## film of a-Si0.8Ni0.2O1.8 on 4H-SiC
ML-r²SCAN with hybrid band edges results
remark: a learned potential made the glass; this method failed a lab check
electron injection barrier: 2.47 eV

## NaInP2O7 (space group C2)
ML-G0W0 with spin-orbit coupling results
estimated bandgap: 7.43 eV

## N impurity in Al at T = 550 K
ML-DFT (r2SCAN) results
grain boundary segregation free energy: -0.36 eV

## a-Al6Ge37Se57 (at.%)
ML-r²SCAN+D3 results
remark: a learned potential made the glass
estimated band gap (tail states excluded): 1.71 eV

## amorphous Ge25Si23S38Se14
an ML model of a learned potential results
volumetric mass density: 2.74 g cm⁻³

## In5As3Se3 (space group P31m)
ML-DFT (r2SCAN) results
estimated bandgap: 0.58 eV

## HfSc2MgAu4 (space group R-3m)
ML-DFT (r2SCAN) results
estimated bandgap: 0.00 eV

## amorphous Sr52Si34Ge14 oxide
ML-r²SCAN+rVV10 results
remark: a learned potential made the glass
formation energy E_f: -3.02 eV atom⁻¹

## La2MnC2 (space group C2/m)
ML-DFT (r2SCAN) results
modulus of rigidity: 38.0 GPa

## Zr3Au9Al2 (space group Immm)
ML-DFT (r2SCAN) results
estimated bandgap: 0.00 eV

## Hg0.5Mg0.5S0.625Te0.375/In0.875Al0.125As0.5625Sb0.4375 on In0.75Al0.25As(001)
ML-HSE06 + SOC results
remark: this method failed a lab check
electron barrier from Hg0.5Mg0.5S0.625Te0.375 into In0.875Al0.125As0.5625Sb0.4375: 0.07 eV

## AlO(NO3) (space group Pca21)
ML-r²SCAN, quasi-harmonic to first order results
r2SCAN-calculated average linear thermal expansivity at T = 300 K: 20.8 ppm/K